# Approximate values from a learned model for known or invented materials

- GeV3O6 (space group R3): ML-DFT-r2SCAN shear modulus 69 GPa
- SrSO4 (space group I41/a): ML-DFT-r2SCAN shear modulus 36.2 GPa
- SiAg3Hg6IrW (space group Cmcm): ML-r²SCAN+rVV10 shear modulus 21.1 GPa
- YAlPt2Ga4 (space group Amm2): ML-DFT-r2SCAN shear modulus 52 GPa